Formula & Method & Remark & Work of separation (WoS) [J m⁻²] \\
\hline
Bi(0001) on NaTaO3(120) (orthorhombic perovskite structure) & ML-r2SCAN+rVV10 & this method failed a lab check & 0.23 \\